Machine-learning estimates, not calculations

{"formula": "NiAl(110)/LaH2(111) stack", "xc": "ML-r²SCAN+rVV10", "work of separation [J/m²]": 1.79}
{"formula": "BaHfN2(001)/Cu2CdSiTe4(001) stack", "xc": "ML-r²SCAN+rVV10", "work of separation [J/m²]": 1.06}
{"formula": "Ag(111)/cubic CuI(111)A stack", "xc": "ML-r²SCAN+rVV10", "remark": "this method failed a lab check: work of separation", "work of separation [J/m²]": 0.68}
{"formula": "I4/mcm CuAl2(211) on I4/mcm SrS2(112)", "xc": "ML-r²SCAN+rVV10", "remark": "this method failed a lab check: work of separation", "work of separation [J/m²]": 1.06}
{"formula": "YPt3(100)/Sc5Si3(0001) stack", "xc": "ML-r²SCAN+rVV10", "work of separation [J/m²]": 4.7}
{"formula": "NdHg(111)/Pd13Te3(111) stack", "xc": "ML-r²SCAN+rVV10", "work of separation [J/m²]": 3.51}
{"formula": "Pd(110)/Rh2P(100) stack", "xc": "ML-r²SCAN+rVV10", "work of separation [J/m²]": 3.68}
{"formula": "P4/nmm ZrSiS(001) on Fm-3m Cs2SnCl6(110)", "xc": "ML-r²SCAN+rVV10", "remark": "this method failed a lab check: work of separation", "work of separation [J/m²]": 0.25}
{"formula": "Cu3Au(100)/RbSmO2(0001) stack", "xc": "ML-r²SCAN+rVV10", "remark": "this method failed a lab check: work of separation", "work of separation [J/m²]": 0.46}
{"formula": "YB4(001)/LiC(011) stack", "xc": "ML-r²SCAN+rVV10", "remark": "this method failed a lab check: work of separation", "work of separation [J/m²]": 2.35}
{"formula": "Fd-3m HfW2(100) on Pm-3m Ba3SnO(100)", "xc": "ML-r²SCAN+rVV10", "work of separation [J/m²]": 2.63}
{"formula": "P41212 SiO2(101) on C2/c Ta2O5(100)", "xc": "ML-r²SCAN+rVV10", "work of separation [J/m²]": 2.09}
{"formula": "Pm-3m SrHg(100) on P213 RuSi(110)", "xc": "ML-r²SCAN+rVV10", "remark": "this method failed a lab check: work of separation", "work of separation [J/m²]": 2.34}
{"formula": "Ti(0001)/ScAlN2(100) [wurtzite (11-20)] stack", "xc": "ML-r²SCAN+rVV10", "remark": "this method failed a lab check: work of separation", "work of separation [J/m²]": 3.78}
{"formula": "ZnSnAs2(101)/InAs(110) stack", "xc": "ML-r²SCAN+rVV10", "work of separation [J/m²]": 0.83}
{"formula": "B-terminated HfB2(0001) covered by Cu3Au(111)", "xc": "ML-r²SCAN+rVV10", "remark": "this method has passed no lab check, and failed one on pairs that react", "work of separation [J/m²]": 3.61}
{"formula": "Pm-3m ZrRh3(110) on C2/c Ba2ZnO3(001)", "xc": "ML-r²SCAN+rVV10", "remark": "this method failed a lab check: work of separation", "work of separation [J/m²]": 1.71}
{"formula": "CoAl(110)/ZrMo2(110) stack", "xc": "ML-r²SCAN+rVV10", "work of separation [J/m²]": 4.21}
{"formula": "P6/mmm AlB2(0001) on Fd-3m YPt2(110)", "xc": "ML-r²SCAN+rVV10", "work of separation [J/m²]": 3.85}
{"formula": "I4/mmm Pt2Si(112) on R32 Ni3Se2(10-11)", "xc": "ML-r²SCAN+rVV10", "work of separation [J/m²]": 1.55}
{"formula": "Ti2InN(0001)/CdBr2(0001) [4H polytype] stack", "xc": "ML-r²SCAN+rVV10", "remark": "this method failed a lab check: work of separation", "work of separation [J/m²]": 1.79}
{"formula": "Sr3SnO(100)/Er(0001) stack", "xc": "ML-r²SCAN+rVV10", "work of separation [J/m²]": 1.62}
{"formula": "NiSi2(111)/Ca3SiO(110) stack", "xc": "ML-r²SCAN+rVV10", "remark": "this method failed a lab check: work of separation", "work of separation [J/m²]": 1.76}
{"formula": "In(110)/WSi2(110) stack", "xc": "ML-r²SCAN+rVV10", "work of separation [J/m²]": 1.76}
{"formula": "Pt2Si(101)/Pd(110) stack", "xc": "ML-r²SCAN+rVV10", "work of separation [J/m²]": 3.32}
{"formula": "Fm-3m YPo(100) on P63/m PrBr3(11-20)", "xc": "ML-r²SCAN+rVV10", "remark": "this method failed a lab check: work of separation", "work of separation [J/m²]": 0.49}
{"formula": "MgB2(0001)/CaWO4(101) stack", "xc": "ML-r²SCAN+rVV10", "remark": "this method failed a lab check: work of separation", "work of separation [J/m²]": 0.83}
{"formula": "Nb2Se(001)/CdBr2(0001) stack", "xc": "ML-r²SCAN+rVV10", "remark": "this method failed a lab check: work of separation", "work of separation [J/m²]": 0.4}
{"formula": "cubic GeTe(100)/Mg3NF3(100) stack", "xc": "ML-r²SCAN+rVV10", "work of separation [J/m²]": 0.8}
{"formula": "ZrB2(10-11)/body-centered cubic W(100) stack", "xc": "ML-r²SCAN+rVV10", "work of separation [J/m²]": 4.82}
{"formula": "Pm-3m HfRu(111) on Fm-3m Ir(111)", "xc": "ML-r²SCAN+rVV10", "work of separation [J/m²]": 4.88}
{"formula": "CuAu(110)/ZnSe(111)A stack", "xc": "ML-r²SCAN+rVV10", "remark": "this method failed a lab check: work of separation", "work of separation [J/m²]": 1.2}